ML estimates for possibly hypothetical materials (not simulated directly)

When Co2Rh2IrNi2 (space group C2/m) is calculated with ML-DFT-r2SCAN, the degree of spin polarization of the current is 13 %.
When Mg2Ti3Te4O4 (space group P4332) is calculated with ML-DFT-r2SCAN, the largest frequency gap in the phonon band structure is 57 cm⁻¹.